{"compound": "La3CaN4", "space_group": "C2/c, no. 15", "method": "ML-r²SCAN", "energy of cohesion [eV atom⁻¹]": 5.40}
{"compound": "Li2NiTe2", "space_group": "P21/m", "method": "ML-r²SCAN", "energy of cohesion [eV atom⁻¹]": 3.11}
{"compound": "YSc3Rh4As4", "space_group": "P-43m", "method": "ML-r2SCAN+rVV10", "energy of cohesion [eV atom⁻¹]": 5.52}
{"compound": "SrCa2Ga6", "space_group": "P6/mmm, no. 191", "method": "ML-r²SCAN", "energy of cohesion [eV atom⁻¹]": 3.12}